ScTeCl (space group P3m1, No. 156); ML-r²SCAN+rVV10; hole mass 0.51 m_e
Si1−xGex (x = 0.53125)–Si0.15625Ge0.71875Sn0.125 heterointerface on Ge(001); ML-HSE06+SOC (remark: this method failed a lab check); electron barrier from the first layer into the second 0.33 eV
Pb2Sb2Te5 (space group P1, No. 1); ML-r2SCAN; electronic permittivity by r2SCAN 27.1
cubic BaMoO3(100)/cubic SrTe(100) contact; ML-r²SCAN+rVV10 with HSE06 band edges (remark: this method failed a lab check); electron barrier 1.21 eV
Y2CrIn2CuSe7 (space group P-1, No. 2); ML-r²SCAN+rVV10; predicted band gap 0.25 eV
Au, Au_i migration, path: the easiest; ML-r²SCAN on a learned potential's paths; migration barrier 0.13 eV
Ge3N3F3 (space group C2/c, No. 15); ML-r²SCAN+D4; shear modulus 36.0 GPa
BaZrPd2P2 (space group R-3); ML-r2SCAN; bulk modulus 99 GPa
B12H11N3In4 (space group P21); ML-r²SCAN+rVV10; formation energy -0.18 eV/atom
YInS3 (space group I-4), temperature: 300; ML-r²SCAN+rVV10; mean lattice thermal conductivity with one isotope of each element at 300 K by the Boltzmann equation in r2SCAN 1.19 W/(m K)
a-Er0.6Sc0.4O1.5 deposited on 4H-SiC; ML-r²SCAN with hybrid band edges (remark: a learned potential made the glass; this method failed a lab check; 4f levels left out); electron barrier 0.22 eV
Nb3Zr4 (space group Pmc21, No. 26); ML-r2SCAN; phonon-limited resistivity at 300 K 118 μΩ cm
(11-1) Tl3UBr6 surface (space group P21/c, No. 14); ML-r2SCAN; ionization energy 4.44 eV
InxAl1−xAs (x = 0.125)–GaAs heterointerface on GaAs(110); ML-HSE06+SOC (remark: this method failed a lab check); electron barrier from the first layer into the second -0.09 eV
1L BiOI on a PtTe electrode; ML-r²SCAN+rVV10; unrelaxed work of separation 0.25 J/m²
Ba(OH)2 (space group P-3m1, No. 164); ML-r²SCAN and r²SCAN+rVV10; electronic permittivity 2.76
Sc2TeO5 (space group Pnnm); ML-r2SCAN; formation energy -2.77 eV/atom
ZnO (space group Fm-3m, No. 225), I substituting for O (I_O); an ML model of the study of a defect (r²SCAN, against HSE06's band edges) (remark: further charges may be stable); defect's formation energy in mid-gap, under the growth that favours it 3.64 eV
(110) LuMn2Si4 surface (space group I4/mmm, No. 139); ML-r2SCAN; surface energy 1.46 J/m2
Sr3Ni4Zn4 (space group Immm, No. 71); ML-r2SCAN; bulk modulus 61 GPa
Ba2Sb2MnPo2O12 (space group R-3m, No. 166); ML-HSE06; electronic permittivity 4.22
A15 Nb3Au(100) on a hexagonal PtSn(10-10) substrate; ML-r²SCAN+rVV10 (remark: this method failed a lab check); work of separation 3.04 J/m²
hexagonal Sr(10-10)/orthorhombic InGaN2(010) [wurtzite (10-10)] contact; ML-r²SCAN+rVV10 with HSE06 band edges (remark: this method failed a lab check); electron barrier 0.15 eV
Ti25Rh21Au14 (space group P-3m1, No. 164); ML-r2SCAN; plasma frequency 2.19 eV